Machine-learning estimates, not calculations

## Fd-3m LaPt2(111) on Pm-3m TiRu(111)
estimated r2SCAN+rVV10 results
interfacial work of separation: 3.47 J/m2

## Fm-3m PtSn2(111) on I-42m Ag2ZnSnS4(001)
estimated r2SCAN+rVV10 results
remark: this method failed a lab check: work of separation
interfacial work of separation: 0.86 J/m2

## In (101) [I4/mmm]/TmAu (100) [Pm-3m] stack
estimated r2SCAN+rVV10 results
interfacial work of separation: 2.24 J/m2

## Al(111) on B-ended TiB2(0001) (aluminium diboride structure)
estimated r2SCAN+rVV10 results
remark: this method has passed no lab check, and failed one on pairs that react
interfacial work of separation: 3.44 J/m2

## Pt (110) [Fm-3m]/PtSi (100) [Pnma] stack
estimated r2SCAN+rVV10 results
interfacial work of separation: 4.4 J/m2

## Co (0001) [P6_3/mmc]/PrCd (111) [Pm-3m] stack
estimated r2SCAN+rVV10 results
interfacial work of separation: 2.9 J/m2

## P4/mbm V3B2(201) on Pm-3m RuAl(110)
estimated r2SCAN+rVV10 results
interfacial work of separation: 5.64 J/m2

## AlF3 (0001) [R-3c]/RbNdSe2 (10-14) [R-3m] stack
estimated r2SCAN+rVV10 results
interfacial work of separation: 0.68 J/m2